Rough figures, taken from calculations and perturbed at random.

If you need the Ev(film) - Ev(substrate) for a CdP2 (100)/Ta2O5 (110) junction, approximate r2SCAN+rVV10 with HSE06 band edges gives 2.5 eV.
The Ev(bottom layer) - Ev(top layer) for YOBr on CF (remark: this method failed a lab check: barrier for holes), according to approximate r2SCAN+rVV10 with HSE06 band edges, is -1.36 eV.
The E_bind ((Zn_{Ga}-Li_{i}) (q = 0) formed from Zn_{Ga} (q = -1) + Li_{i} (q = +1), energy released on pairing) that approximate DFT-r2SCAN assigns to gallium-site zinc adjacent to lithium at an interstitial site in cubic GaAs is about 0.20 eV.
The approximate HSE06+SOC value of the Ev(first layer) - Ev(second layer) for the InGaAs (In fraction 0.1875)/GeSn (Sn fraction 0.03125) heterojunction (substrate: Ge(110)) is -0.40 eV.
Applied to Bi2Te3/Sb2Te2Se bilayer, approximate r2SCAN+rVV10 with HSE06 band edges gives the Ec(top layer) - Ec(bottom layer) as -0.6 eV.
Estimated E_bind (neutral defects, energy released on pairing) for Sn on In's site next to a vacancy of As in CuAu-I ordered InGaAs2 (P-4m2, an ordered alloy) (approximate DFT-HSE06): about -0.09 eV.
With approximate DFT-HSE06, the (0/-) level's depth below the conduction band minimum for boron-site carbon adjacent to nitrogen on the boron site in h-BN is about 0.28 eV.
Result for vacancy-mediated magnesium diffusion on the calcium sublattice in CaF2 (#225, fluorite-type, 2- charge state), approximate DFT-r2SCAN level, highest transition state energy for dopant hopping: 1.1 eV.
The approximate DFT-HSE06 value of the E_bind (neutral defects, energy released on pairing) for oxygen-site carbon adjacent to silicon-site magnesium in α-quartz SiO2 (#154) (remark: the host may rearrange around Mg_Si(0)) is 5.08 eV.
The value we adopt for the approximate r2SCAN+rVV10 rigid work of separation of 1L GaSe/Tl (10-10) is 0.8 J m-2.
In approximate r2SCAN with HSE06 band edges, the n-SBH associated with the Ir/Ga2AsP (110) interface (remark: this method failed a lab check: a barrier's change between two contacts on one III–V crystal; this method failed a lab check: a barrier's change between two nitrides or other such compounds on Si or Ge) is about 1.19 eV.
We consider sample 2 of the contact of amorphous Co0.50Si0.50 on silicon with Si replaced by Se at plane 3, site 3 (4 Si neighbours), for which the approximate r2SCAN (VASP, relaxed) ΔSBH for electrons is -1.12 eV.
In this work, the Ev(first layer) - Ev(second layer) for the AlSb/CdS0.6875Se0.125Te0.1875 heterojunction (substrate: GaSb(110)) at the approximate HSE06+SOC level is about 0.9 eV.
